Approximate values from a learned model for real and hypothetical materials (not first-principles results).

We ran ML-DFT-r2SCAN on Fe₃Au on an amorphous SiO₂ substrate (remark: a learned potential made the glass; this method failed a lab check) and found that its eWF is 4.38 eV.
When platinum dissolved at low concentration in fcc Cu is calculated with ML-DFT-r2SCAN, the solution energy relative to the elemental solute is -0.59 eV.
When antisite tin on the arsenic sublattice (SnAs) in SnCdZnAs₄ in I-42d is calculated with ML-DFT-HSE06 (remark: further charges may be stable), the (1-/0) defect level above the top of the valence band is 0.33 eV.
When IrHgF₆(0001) surface in R-3 (from the bulk band edges) is calculated with ML-DFT-r2SCAN, the valence band maximum below the vacuum level is 7.73 eV.
We ran ML-r²SCAN+rVV10 on the W₂C(101)–Co(0001) interface (remark: this method failed a lab check) and found that its work of separation is 4.16 J/m^2.
When Co₂Zn in P6₃/mmc is calculated with ML-DFT-PBEsol, the intrinsic resistivity at 300 K is 10.0 micro-ohm cm.
We ran ML-r²SCAN+U+rVV10 on CrScCl₆ in P-31c and found that its effective mass of a hole (m*_h) is 6.9 m_e.
We ran ML-DFT-HSE06 on Ti₂CrNaO₆(0 1 0) surface in C2/c (from the bulk band edges) and found that its valence band maximum below the vacuum level is 6.85 eV.
We ran ML-DFT-r2SCAN on Mg2NiH4 in C2/c (remark: without LO-TO splitting) and found that its maximum zone-center phonon frequency (no LO-TO splitting) is 1834 1/cm.
When Hf₂USe₆ in P-31m is calculated with ML-r²SCAN+rVV10, the effective mass of a hole (m*_h) is 1.63 m_e.
We ran ML-DFT-HSE06 on amorphous SiAsTeS (atomic ratio Si:As:Te:S = 11:17:11:61) (remark: a learned potential made the glass) and found that its predicted electronic band gap ignoring tail states is 2.48 eV.
We ran ML-DFT-r2SCAN on the (1-21) surface of YScTe2S2 in P1 and found that its valence band maximum below the vacuum level is 5.26 eV.
We ran ML-DFT-r2SCAN on Rh₂BaC₂(0 0 1) surface in I4/mcm and found that its surface energy is 0.83 J/m^2.
When ZnO(000-1) with a ZrMo₂ overlayer is calculated with ML-r²SCAN with HSE06 band edges (remark: this method failed a lab check), the n-type Schottky barrier is 0.14 eV.
When the (013) surface of Ca2MgZn in Amm2 is calculated with ML-DFT-r2SCAN, the surface energy is 0.64 J/m^2.
When an α-W(110) contact to NbFeSb(110) is calculated with ML-r²SCAN+rVV10 with HSE06 band edges (remark: this method failed a lab check), the n-type Schottky barrier is 0.41 eV.
We ran ML-r²SCAN+rVV10 on MgBiCsSe₃(1 1 0) surface in Cmcm and found that its valence band maximum below the vacuum level is 4.41 eV.
When a CuAl(11-2) contact to RbSmS₂(10-14) is calculated with ML-r²SCAN+rVV10 with HSE06 band edges (remark: this method failed a lab check; 4f levels left out), the n-type Schottky barrier is 0.71 eV.
We ran ML-r²SCAN+U on KNaMnAs2O6 in P21 and found that its bulk elastic modulus is 37.5 GPa.
When AlCdCuSe₃(0 1 0) surface in Cm (from the bulk band edges) is calculated with ML-DFT-HSE06, the valence band maximum below the vacuum level is 5.54 eV.
We ran ML-DFT-r2SCAN on InAlP₂(110) with a Pd₂As overlayer and found that its interface energy is 0.39 J/m^2.
When the amorphous Ga₀.₆La₀.₄O₁.₅/4H-SiC insulator-semiconductor interface is calculated with ML-r²SCAN with hybrid band edges (remark: a learned potential made the glass; this method failed a lab check), the electron barrier height is -0.13 eV.
When the corundum-structured In₂O₃(0001)–RuAl(110) interface is calculated with ML-r²SCAN+rVV10 (remark: this method failed a lab check), the work of separation is 1.54 J/m^2.
We ran ML-r²SCAN+rVV10 with HSE06 band edges on a Ta₂Si(101) contact to cubic ZnS(110), coincidence cell 3 (remark: this method failed a lab check) and found that its n-type Schottky barrier is 1.28 eV.
We ran ML-DFT-r2SCAN on Cu₂CdZr₂Li₄Ge₃S₁₂ in P-1 and found that its static relative permittivity is 22.5.
When ordered Rb₀.₅Na₂.₅P in Immm is calculated with ML-r²SCAN+rVV10, the G-modulus is 12.0 GPa.
When AuAl₂(111)/1L-α-In₂Se₃ (octahedral In down) is calculated with ML-r²SCAN+rVV10, the unrelaxed W_sep is 1.39 J/m^2.
We ran ML-r²SCAN+rVV10 with HSE06 band edges on Ti₂CCl₂/1L-PbI₂ (remark: this method failed a lab check) and found that its n-type Schottky barrier is 0.56 eV.
We ran ML-DFT-r2SCAN on Bi₃Ga₂Cs₄Sb₆As in Pbcn and found that its isotropic average of the lattice thermal conductivity tensor at 300 K without isotopic disorder (phonon Boltzmann equation, r2SCAN meta-GGA) is 0.39 W/mK.
We ran ML-r²SCAN+rVV10 on MoWBiKO₈ in C2 and found that its electron effective mass m* is 2.8 m_e.
When Ag₃AsS₄(110) deposited on CdSnAs₂(110) is calculated with ML-r²SCAN+rVV10 (remark: this method failed a lab check), the work of separation is 0.59 J/m^2.
We ran ML-r²SCAN+rVV10 on amorphous Al–Ta–P–O (14.8 at.% Al, 9.5 at.% Ta, 8.5 at.% P and 67.2 at.% O) (remark: a learned potential made the glass) and found that its mass density ρ_m is 4.36 g/cc.